{"formula": "NpK3S4", "sg": "Cmmm, orthorhombic", "xc": "ML-r2SCAN+rVV10", "predicted direct band gap with SOC [eV]": 0.64}
{"formula": "In2BeS4", "sg": "Fmm2", "xc": "ML-HSE06", "predicted direct band gap with SOC [eV]": 2.58}
{"formula": "ZnSnSb2", "sg": "I-42d", "xc": "ML-HSE06", "predicted direct band gap with SOC [eV]": 0.33}
{"formula": "K3Ca2TaS6", "sg": "C2/m", "xc": "ML-r2SCAN+rVV10", "predicted direct band gap with SOC [eV]": 2.09}